| Compound | Space group | Functional | Reflectance at 633 nm [%] |
|---|---|---|---|
| Ca5Al2 | #11 | ML-r2SCAN | 60.4 |
| La4LuIn2Fe6O9 | #225 | ML-r2SCAN | 35.4 |
| platinum monogermanide | #198 | ML-r2SCAN | 55.9 |
| Sc3CrPd2 | #65 | ML-r2SCAN | 53.8 |
| Mg4Zr7Zn12Sn | #65 | ML-r2SCAN | 54.6 |
| Zr6Ge7Bi2Rh6 | P-6m2 | ML-r2SCAN | 51.3 |
| LaZr7Fe4Ni4 | #12 | ML-r2SCAN | 56.7 |
| YLuMg2Ag | #38 | ML-r2SCAN | 61.4 |
| VFe4Co3Be16 | #215 | ML-r2SCAN | 55.3 |
| Ba3YTe4 | #65 | ML-r2SCAN+rVV10 | 12.2 |
| Hf3PtCu2Zn3 | #123 | ML-r2SCAN | 55.4 |
| Sc2NbMoC4 | Pc | ML-r2SCAN | 46.1 |
| SrLaNi3 | #63 | ML-r2SCAN | 53.5 |
| Zn5TiAl2 | Immm | ML-r2SCAN | 60.1 |
| Cr8Bi7PdS16 | #157 | ML-r2SCAN+rVV10 | 40.6 |
| Nb6IrSn | #166 | ML-r2SCAN | 64.6 |